Q: What does ML-DD-RSH-CAM give for C on the P site in ZnIn4P4Se (R3m) (remark: further charges may be stable)?
A: The E(0/1−) - E_VBM is 0.01 eV.

Q: What does ML-DFT-HSE06 give for La7InAl7SbO24 (Pm)?
A: The estimated energy band gap is 3.75 eV.

Task: estimate the ML-r2SCAN+rVV10 result for monolayer phosphorene on Ir(111).
Answer: work of adhesion W_adh for rigid separation 3.42 J/m2

Task: estimate the ML-DFT-r2SCAN result for Mg2GaBiAu8 (Cmmm).
Answer: estimated energy band gap 0.00 eV

Q: What does ML-r2SCAN+U give for Ni5O4(SbO4)2 (C2)?
A: The effective mass of electrons is 3.3 m₀.

Q: What does ML-r2SCAN+rVV10 give for Fr2Zn21Se22 (P-4m2)?
A: The ΔHf is -0.84 eV/atom.

Q: What does ML-r2SCAN+D3 give for gallium-germanium-antimony-sulfur glass (15 at.% Ga, 26 at.% Ge, 25 at.% Sb and 34 at.% S) (remark: a learned potential made the glass)?
A: The energy of formation is -0.21 eV/atom.

Q: What does ML-DFT-r2SCAN give for KCuAsO4 (P-3) (remark: without LO-TO splitting)?
A: The ω_max(Γ) is 896 cm^-1.

Q: What does ML-r2SCAN with HSE06's shift give for Al28.1Si5.1Zr4.3La1.6O56.7N4.3 glass (remark: a learned potential made the glass; this method failed a lab check)?
A: The estimated Tauc gap is 5.29 eV.

Task: estimate the ML-DFT-r2SCAN result for TaPd3 on top of BeTe(110).
Answer: interfacial energy γ 0.85 J/m2

Task: estimate the ML-r2SCAN+rVV10 result for Ni2Ge(BO3)2 (R-3) (at 300 K).
Answer: lattice thermal conductivity without isotope scattering 4.5 W/mK

Task: estimate the ML-DFT-r2SCAN result for a-Al2O3 covered by crystalline W3TiC4 (remark: a learned potential made the glass).
Answer: work of adhesion Wad for rigid separation 1.07 J/m2